Estimates from a network trained on simulations for real and hypothetical materials (not simulated directly).

1. LaS (100) (Fm-3m) contact on Ca2PI (10-14) (R-3m), coincidence cell 4: ML-r²SCAN+rVV10 with HSE06 band edges (remark: this method failed a lab check) EF − Ev at the interface 2.00 eV
2. GaO6Sc3 (space group Cmc21, No. 36), calculated at 300 K: ML-DFT-r2SCAN lattice thermal conductivity κl in the c direction 5.9 W/mK
3. CaGd4Nd3O10 (space group Pc, No. 7): ML-r²SCAN+U separation between the lowest conduction band and the next one of the same spin 0.06 eV
4. Zr12C3N7 (space group C2/c): ML-DFT-r2SCAN interband contribution to ε2 at 0.5 eV 67